A fitted model's guesses for possibly hypothetical materials (not simulated directly)

[ML-DFT (r2SCAN)] CaAu2FePb (#119): energy of formation = -0.26 eV/atom
[an ML model of a dielectric-dependent hybrid+SOC] junction between SrTi0.75Zr0.25O3 and Sr0.5Pb0.5Sn0.5Ge0.5O3, strained to BaSn0.25Ti0.75O3 (001) (remark: this method failed a lab check): hole barrier from the first layer into the second = -0.48 eV
[ML-r2SCAN+rVV10] C15H15FN2OS (Cc), (010) surface: ionization energy = 5.20 eV
[ML-r2SCAN+rVV10 with HSE06 band edges] Pt3Sn(111)/single-layer ZrSe2 contact (remark: this method failed a lab check): electron barrier = 0.33 eV
[ML-DFT (r2SCAN)] Gd3YTa12O36 (11-1) (#8), from the bulk band edges: ionization energy = 7.46 eV
[ML-r2SCAN+U] RaCa3Fe2Cu2O9 (#215) (remark: without LO-TO splitting): top optical phonon = 685 cm-1
[ML-DFT (r2SCAN)] amorphous SiO2/HfO2 interface with 3.6×10¹⁴ cations per cm² (50% Eu, 50% Lu) added as an oxide layer (remark: a learned potential made the glass; this method failed a lab check; the HfO2 is largely crystalline): threshold shift = -0.353 V
[ML-r2SCAN+rVV10] NaInSb4 (#62), temperature: 300: mean lattice thermal conductivity with one isotope of each element at 300 K by the Boltzmann equation in r2SCAN = 0.71 W/(m K)
[ML-hybrid DFT (HSE06)] Ba6TeS5 (#12): estimated band gap = 2.73 eV
[ML-DFT (r2SCAN)] Nb3V8Sb (#156): energy of formation = -0.07 eV/atom
[ML-r2SCAN+rVV10] EuNi2S3 (Pmc21), (010) surface: surface energy = 0.84 J/m2
[ML-DFT (r2SCAN)] BaPtMo2Ge (I4mm): estimated band gap = 0.00 eV